# Values estimated by a neural network for materials that may not exist (not simulated directly)

Compound  Space group  System  Functional  Remark  Result
Sc2OS2  P21/c  S on O's site, in the growth that favours it most  ML-r2SCAN with HSE06 band edges  further charges may be stable  defect formation energy E^f for a mid-gap Fermi level 1.59 eV
GaAlTe2  C2/c  (101) surface, from the bulk band edges  ML-r2SCAN+rVV10  -  valence band maximum below the vacuum level 4.99 eV